- glassy Ta-Zr-Al-Si-O (cation ratio Ta:Zr:Al:Si = 40:33:22:5): ML-r2SCAN+rVV10 (remark: a learned potential made the glass) energy of formation ΔEf -3.25 eV per atom
- monoclinic Ca2SiSe4 (space group P21/m, No. 11): ML-r2SCAN+rVV10 conduction-band effective mass 0.67 m0
- Sb(0001) on Mg-ended KMgF3(001) (cubic perovskite structure): ML-r2SCAN+rVV10 with HSE06 band edges Ec − EF at the interface 5.26 eV
- bilayer SbTe2: ML-r2SCAN+rVV10 (remark: this method failed a lab check) separation energy per unit area 0.362 J m⁻²
- Ba2MgS3 (space group Pnma), (100) surface: ML-r2SCAN+rVV10 surface energy σ 0.71 J m⁻²
- orthorhombic Nb15CaN16 (space group Fmm2, No. 42): ML-r2SCAN G 201 GPa
- monoclinic W2ScAgO8 (space group C2/c, No. 15): ML-HSE06 predicted bandgap energy 3.44 eV
- rhombohedral HgBa2TeO6(0001) slab (space group R-3, No. 148), from the bulk band edges: ML-HSE06 ionisation energy 5.39 eV
- LaSc0.75In0.25O3/barium titanate interface (substrate: SrZr0.25Hf0.75O3(001)): an ML model of a dielectric-dependent hybrid with spin–orbit coupling (remark: this method failed a lab check) valence-band edge of LaSc0.75In0.25O3 above that of BaTiO3 -0.41 eV
- NaAgNi2V2O8 (space group P21/m): ML-r2SCAN+rVV10 hole mass 6.1 m0
- interface between Ni3Mg and a-SiO2: ML-r2SCAN (remark: a learned potential made the glass) rigid work of separation 1.21 J m⁻²
- BaRhAs2 (space group Cmcm), (130) surface: ML-PBEsol surface energy σ 0.74 J m⁻²